Q: What does ML-DFT-r2SCAN give for PtBe₂ErDyO₇ [P4̄2₁m]?
A: The maximum longitudinal piezoelectric coefficient e_33* is 0.4 C/m².

Q: What does ML-r2SCAN+rVV10 and r2SCAN give for BrO₂F [P2₁2₁2₁]?
A: The maximum longitudinal piezoelectric coefficient e_33* is 0.4 C/m².

Task: estimate the ML-DFT-r2SCAN result for NaY2RuIrH12 [R3m].
Answer: maximum longitudinal piezoelectric coefficient e_33* 0.5 C/m²

Task: estimate the ML-DFT-r2SCAN result for Nb₃SbP₆O₂₄ [R3].
Answer: maximum longitudinal piezoelectric coefficient e_33* 0.6 C/m²

Q: What does ML-DFT-r2SCAN give for SnAl₁₂O₂₀ [I23]?
A: The maximum longitudinal piezoelectric coefficient e_33* is 0.3 C/m².

Task: estimate the ML-r2SCAN and PBEsol+U result for Cr4SiSe8 [F-43m].
Answer: maximum longitudinal piezoelectric coefficient e_33* 0.1 C/m²

Task: estimate the ML-r2SCAN+rVV10 and r2SCAN result for BeZn₃Te₄ [P4̄3m].
Answer: maximum longitudinal piezoelectric coefficient e_33* 0.1 C/m²